Task: estimate the ML-r2SCAN+U and HSE06 result for CrPbSi<sub>4</sub>O<sub>10</sub> (P4/ncc).
Answer: clamped-ion dielectric permittivity ε(∞) 2.84

Task: estimate the ML-HSE06 hybrid DFT result for Rh<sub>4</sub>Ru<sub>4</sub>CaSr<sub>7</sub>O<sub>24</sub> (C2/m).
Answer: clamped-ion dielectric permittivity ε(∞) 9.1

Q: What does ML-HSE06 hybrid DFT give for NiSnB<sub>2</sub>O<sub>6</sub> (R-3)?
A: The clamped-ion dielectric permittivity ε(∞) is 3.42.

Task: estimate the ML-HSE06 hybrid DFT result for ReRa<sub>2</sub>LiO<sub>6</sub> (Fm-3m).
Answer: clamped-ion dielectric permittivity ε(∞) 4.25

Q: What does ML-HSE06 hybrid DFT give for Gd<sub>2</sub>Ge<sub>3</sub>O<sub>9</sub> (P1)?
A: The clamped-ion dielectric permittivity ε(∞) is 3.49.

Q: What does ML-r2SCAN and r2SCAN+rVV10 give for MgCl2 (P-3m1)?
A: The clamped-ion dielectric permittivity ε(∞) is 2.76.

Q: What does ML-r2SCAN meta-GGA give for In<sub>2</sub>Sr<sub>4</sub>O<sub>7</sub> (P2<sub>1</sub>/c)?
A: The clamped-ion dielectric permittivity ε(∞) is 3.68.

Task: estimate the ML-HSE06 hybrid DFT result for LaAsSe<sub>3</sub> (P-3c1).
Answer: clamped-ion dielectric permittivity ε(∞) 9.8

Q: What does ML-HSE06 hybrid DFT give for LuKCs<sub>2</sub>As<sub>2</sub> (Ibam)?
A: The clamped-ion dielectric permittivity ε(∞) is 5.35.

Task: estimate the ML-r2SCAN meta-GGA result for Hf<sub>3</sub>In<sub>2</sub>S<sub>7</sub> (P2<sub>1</sub>/m).
Answer: clamped-ion dielectric permittivity ε(∞) 8.2

Task: estimate the ML-HSE06, on the structure from r2SCANh result for NbOP (P2<sub>1</sub>/c).
Answer: optical dielectric constant ε<sub>∞</sub> calculated with HSE06 13.1

Task: estimate the ML-r2SCAN meta-GGA result for MgK<sub>6</sub>Cl<sub>8</sub> (Fm-3m).
Answer: high-frequency dielectric constant ε<sub>∞</sub> (r2SCAN) 2.20

Q: What does ML-r2SCAN meta-GGA give for CrCu<sub>15</sub>B<sub>16</sub>Te<sub>32</sub> (P-4)?
A: The high-frequency dielectric constant ε<sub>∞</sub> (r2SCAN) is 12.4.

Task: estimate the ML-HSE06 hybrid DFT result for TaGaO<sub>4</sub> (P2/c).
Answer: clamped-ion dielectric permittivity ε(∞) 4.35

Q: What does ML-HSE06 hybrid DFT give for orthorhombic perovskite ScSmO<sub>3</sub>?
A: The clamped-ion dielectric permittivity ε(∞) is 4.17.

Q: What does ML-r2SCAN and HSE06 give for CuCaAs<sub>2</sub>O<sub>7</sub> (P2<sub>1</sub>/c)?
A: The clamped-ion dielectric permittivity ε(∞) is 3.14.